These calculated values have been blurred a little, so none is exact

At the approximate HSE06 level, a N_{O}-Cu_{i} pair in alpha-quartz SiO2 (space group No. 154) shows an association energy (energy cost of separating the pair) for (N_{O}–Cu_{i})⁺ from N_{O}⁰ + Cu_{i}⁺ of 1.71 eV.

At the approximate HSE06 level, a B_{Ge}-Si_{Ge} pair in Ge shows an association energy (energy cost of separating the pair) for neutral defects of 0.11 eV.

At the approximate HSE06 level, a N_{O}-Sr_{La} pair in hexagonal La2O3 (space group No. 164) (remark: N_O–Sr_La(+6) may not be converged; the host may rearrange around N_O(+7); N_O(+7) may not be converged) shows an association energy (energy cost of separating the pair) for (N_{O}–Sr_{La})⁶⁺ from N_{O}⁷⁺ + Sr_{La}⁻ of 1.1 eV.

According to approximate HSE06, Be on Ga's site next to S on As's site in zinc-blende GaAs (space group F-43m) has an association energy (energy cost of separating the pair) for neutral defects of 1.79 eV.

At the approximate HSE06 level, Ga on Al's site next to Hf on Al's site in alpha-Al2O3 (space group R-3c) shows an association energy (energy cost of separating the pair) for (Ga_{Al}–Hf_{Al})⁻ from Ga_{Al}⁰ + Hf_{Al}⁻ of 1.99 eV.

According to approximate HSE06, a Sr_{Hf}-Y_{Zr} pair in HfZrO4 (space group No. 7) (compositionally ordered alloy) (remark: the host may rearrange around Sr_Hf–Y_Zr(+1); the host may rearrange around Sr_Hf(+2); the host may rearrange around Y_Zr(+1)) has an association energy (energy cost of separating the pair) for Fermi level at the host's own trapped hole's level of 0.14 eV.

At the approximate HSE06 level, a Ga_{Si}-Sn_{Si} pair in Si (remark: Ga_Si–Sn_Si(+1) may not be converged) shows an association energy (energy cost of separating the pair) for (Ga_{Si}–Sn_{Si})⁺ from Ga_{Si}⁻ + Sn_{Si}⁰ + 2 h⁺ of -0.02 eV.

At the approximate HSE06 level, a C_{N}-Si_{Ga} pair in GaN shows an association energy (energy cost of separating the pair) for (C_{N}–Si_{Ga})⁺ from C_{N}⁰ + Si_{Ga}⁺ of 0.24 eV.

At the approximate HSE06 level, a V_{Be}-V_{Be} pair in wurtzite BeO (space group No. 186) (remark: v_Be–v_Be can rearrange into a lower defect) shows an association energy (energy cost of separating the pair) for (V_{Be}–V_{Be})²⁻ from V_{Be}⁻ + V_{Be}⁻ of 0.42 eV.

At the approximate HSE06 level, Ge on C's site next to P on C's site in C (space group Fd-3m) shows an association energy (energy cost of separating the pair) for (Ge_{C}–P_{C})⁰ from Ge_{C}⁰ + P_{C}⁰ of -1.1 eV.

At the approximate HSE06 level, Ti on Zr's site next to a vacancy of Zr in monoclinic ZrO2 (space group P21/c) (remark: Ti_Zr–v_Zr can rearrange into a lower defect; v_Zr can rearrange into a lower defect) shows an association energy (energy cost of separating the pair) for (Ti_{Zr}–V_{Zr})⁴⁻ from Ti_{Zr}⁰ + V_{Zr}⁴⁻ of 0.43 eV.

According to approximate HSE06, Al on Mg's site next to Ti on Mg's site in MgO (space group Fm-3m) has an association energy (energy cost of separating the pair) for (Al_{Mg}–Ti_{Mg})²⁺ from Al_{Mg}⁺ + Ti_{Mg}⁺ of -0.18 eV.

At the approximate HSE06 level, a B_{Si}-V_{O} pair in zircon-type HfSiO4 shows an association energy (energy cost of separating the pair) for (B_{Si}–V_{O})⁻ from B_{Si}⁻ + V_{O}⁰ of -1.32 eV.

According to approximate HSE06, F on O's site next to In on Hf's site in monoclinic HfO2 (space group P21/c) has an association energy (energy cost of separating the pair) for (F_{O}–In_{Hf})⁰ from F_{O}⁺ + In_{Hf}⁻ of 0.3 eV.

According to approximate HSE06, a N_{O}-H_{i} pair in anatase (TiO2) has an association energy (energy cost of separating the pair) for neutral defects of 2.42 eV.

According to approximate HSE06, a Zn_{Ga}-Zr_{Ga} pair in monoclinic Ga2O3 has an association energy (energy cost of separating the pair) for EF at the CBM of 0.7 eV.

At the approximate HSE06 level, an In_{Cd}-P_{Te} pair in CdTe shows an association energy (energy cost of separating the pair) for EF at the CBM of 0.37 eV.

According to approximate HSE06, a Sn_{In}-V_{P} pair in InP has an association energy (energy cost of separating the pair) for (Sn_{In}–V_{P})²⁺ from Sn_{In}⁺ + V_{P}⁺ of 0.26 eV.

At the approximate HSE06 level, C on Si's site next to a vacancy of Si in beta-Si3N4 (space group P63/m) (remark: C_Si–v_Si(-4) may not be converged; C_Si–v_Si can rearrange into a lower defect; v_Si(-4) may not be converged; v_Si can rearrange into a lower defect) shows an association energy (energy cost of separating the pair) for (C_{Si}–V_{Si})⁴⁻ from C_{Si}⁰ + V_{Si}⁴⁻ of 0.6 eV.

At the approximate HSE06 level, a C_{Si}-H_{i} pair in 4H-SiC (space group No. 186) shows an association energy (energy cost of separating the pair) for neutral defects of 1.99 eV.

At the approximate HSE06 level, C on Si's site next to Sb on Si's site in zinc-blende SiGe (space group F-43m) (an ordered alloy) (remark: C_Si–Sb_Si(+1) can rearrange into a lower defect; C_Si(0) can rearrange into a lower defect) shows an association energy (energy cost of separating the pair) for (C_{Si}–Sb_{Si})⁺ from C_{Si}⁰ + Sb_{Si}⁺ of 0.05 eV.

According to approximate HSE06, a Mg_{Zn}-Zn_{Ga} pair in InGaZnO4 (space group No. 10) (compositionally ordered alloy) has an association energy (energy cost of separating the pair) for EF at the VBM of 0.16 eV.

According to approximate HSE06, Si on B's site next to a vacancy of B in h-BN (space group P63/mmc) (remark: v_B can rearrange into a lower defect) has an association energy (energy cost of separating the pair) for (Si_{B}–V_{B})⁰ from Si_{B}⁺ + V_{B}⁻ of 2.21 eV.

According to approximate HSE06, a C_{O}-Hf_{In} pair in bixbyite In2O3 (space group No. 206) (remark: the host may rearrange around C_O–Hf_In(+5); C_O–Hf_In(+5) may not be converged; the host may rearrange around C_O(+4)) has an association energy (energy cost of separating the pair) for (C_{O}–Hf_{In})⁵⁺ from C_{O}⁴⁺ + Hf_{In}⁺ of -1.87 eV.